# Machine-learning estimates for real and hypothetical materials

When orthorhombic tin tungstate (010) covered by hexagonal titanium silicon carbide (0001) is calculated with ML-r2SCAN+rVV10 (remark: this method failed a lab check), the work of separation (WoS) is 2.61 J/m^2.